## trigonal MgBr<sub>2</sub>(0001) with a cubic SnTe(100) overlayer
ML-r2SCAN+rVV10 results
remark: this method failed a lab check
work of separation: 0.2 J/m2

## Zn<sub>3</sub>W<sub>2</sub>O<sub>9</sub>(10-2) [P2<sub>1</sub>/m] with a SiO<sub>2</sub>(001) [P4<sub>1</sub>2<sub>1</sub>2] overlayer
ML-r2SCAN+rVV10 results
remark: this method failed a lab check
work of separation: 1.7 J/m2

## R-3 In6WO12(0001) on C2/m Ga2O3(100)
ML-r2SCAN+rVV10 results
remark: this method failed a lab check
work of separation: 1.0 J/m2

## orthorhombic SiS<sub>2</sub>(100) with a hexagonal Ru(0001) overlayer
ML-r2SCAN+rVV10 results
remark: this method failed a lab check
work of separation: 1.5 J/m2

## hexagonal LaGa<sub>2</sub>(10-11) with a C-type Dy<sub>2</sub>O<sub>3</sub>(110) overlayer
ML-r2SCAN+rVV10 results
remark: this method failed a lab check
work of separation: 1.4 J/m2

## sillenite-type Bi<sub>12</sub>SiO<sub>20</sub>(100) with a monoclinic CoGe(110) overlayer
ML-r2SCAN+rVV10 results
remark: this method failed a lab check
work of separation: 1.4 J/m2

## monoclinic CuAl(001) with an orthorhombic ZrPtGe(001) overlayer
ML-r2SCAN+rVV10 results
remark: this method failed a lab check
work of separation: 3.3 J/m2

## tetragonal Sr<sub>3</sub>SiO<sub>5</sub>(101) with a hexagonal Mg(0001) overlayer
ML-r2SCAN+rVV10 results
remark: this method failed a lab check
work of separation: 1.0 J/m2

## cubic LaMg<sub>2</sub>(111) with a rhombohedral KPrS<sub>2</sub>(10-14) overlayer
ML-r2SCAN+rVV10 results
remark: this method failed a lab check
work of separation: 1.0 J/m2

## Fm-3m Al(111) on Fd-3m ZnGa2O4(111)
ML-r2SCAN+rVV10 results
remark: this method failed a lab check
work of separation: 2.5 J/m2

## cubic ZnTe(110) with a hexagonal Ti<sub>3</sub>Se<sub>4</sub>(11-20) overlayer
ML-r2SCAN+rVV10 results
remark: this method failed a lab check
work of separation: 0.4 J/m2

## orthorhombic PdP<sub>2</sub>O<sub>6</sub>(210) with a cubic Si(111) overlayer
ML-r2SCAN+rVV10 results
remark: this method failed a lab check
work of separation: 2.2 J/m2

## cubic NbN(100) with a cubic ScPt<sub>3</sub>(100) overlayer
ML-r2SCAN+rVV10 results
remark: this method failed a lab check
work of separation: 2.9 J/m2

## P4/mmm FePt(001) on Pbca HfO2(011), fit 4
ML-r2SCAN+rVV10 results
remark: this method failed a lab check
work of separation: 1.8 J/m2

## tetragonal InGaSb<sub>2</sub>(001) [zincblende (100)] with a cubic MgAg(100) overlayer
ML-r2SCAN+rVV10 results
remark: this method failed a lab check
work of separation: 1.3 J/m2

## orthorhombic SrZrO<sub>3</sub>(001) with an orthorhombic V<sub>6</sub>Si<sub>5</sub>(110) overlayer
ML-r2SCAN+rVV10 results
remark: this method failed a lab check
work of separation: 1.8 J/m2

## cubic PtP<sub>2</sub>(100) with a rhombohedral LaCuO<sub>2</sub>(01-12) overlayer
ML-r2SCAN+rVV10 results
remark: this method failed a lab check
work of separation: 1.2 J/m2

## P6/mmm YGa2(10-11) on P63/mmc MoS2(0001)
ML-r2SCAN+rVV10 results
remark: this method failed a lab check
work of separation: 0.6 J/m2

## hexagonal AlN(11-20) with a half-Heusler NbFeSb(110) overlayer
ML-r2SCAN+rVV10 results
remark: this method failed a lab check
work of separation: 2.0 J/m2

## cubic PbS(100) with a cubic TiRu(111) overlayer, lattice match 2
ML-r2SCAN+rVV10 results
remark: this method failed a lab check
work of separation: 2.6 J/m2

## bixbyite Ga<sub>2</sub>O<sub>3</sub>(100) with a hexagonal TaSi<sub>2</sub>(0001) overlayer, lattice match 2
ML-r2SCAN+rVV10 results
remark: this method failed a lab check
work of separation: 2.1 J/m2

## P-3m1 CaMg2N2(0001) on I-42d CuBSe2(110)
ML-r2SCAN+rVV10 results
remark: this method failed a lab check
work of separation: 0.5 J/m2

## orthorhombic Cu<sub>3</sub>Sn(001) with a cubic ErAuSn(100) overlayer
ML-r2SCAN+rVV10 results
remark: this method failed a lab check
work of separation: 1.8 J/m2

## half-Heusler ZrCoBi(110) with a tetragonal Sn(110) overlayer
ML-r2SCAN+rVV10 results
remark: this method failed a lab check
work of separation: 2.0 J/m2